Estimates from a network trained on simulations for known or invented materials

Compound; Theory; Remark; Density [g/cm^3]
amorphous Se68Sb21Ge11; ML-r2SCAN+rVV10; a learned potential made the glass; 4.75
amorphous Co87Ga13 oxide; ML-r2SCAN+rVV10; a learned potential made the glass; 5.58
amorphous Zn35In32Hf19Si14 oxide; ML-r2SCAN+rVV10; a learned potential made the glass; 6.43
amorphous Ta67Zr17B11Nb5; ML-r²SCAN; a learned potential made the glass; 13.27
amorphous ZrO2-Nb2O5-Al2O3-SiO2 (molar ratio 55.8:23.8:12.2:8.2); ML-r2SCAN+rVV10; a learned potential made the glass; 4.64
amorphous SiO2-Nb2O5-CaO (molar ratio 73.1:14.3:12.6); ML-r2SCAN+rVV10; a learned potential made the glass; 2.90
amorphous W76Ge17S7; ML-r2SCAN+rVV10; a learned potential made the glass; 15.68
amorphous SiO2-Ta2O5-BaO-B2O3 (molar ratio 55.4:12:24.1:8.4); ML-r2SCAN+rVV10; a learned potential made the glass; 4.22